Machine-learning estimates, not calculations

According to surrogate HSE06 hybrid DFT, substitutional P paired with substitutional Zn (P_Ge–Zn_Ge) in Ge has a complex binding energy (energy cost of separating the pair) for Fermi energy at the conduction band edge of 0.9 eV.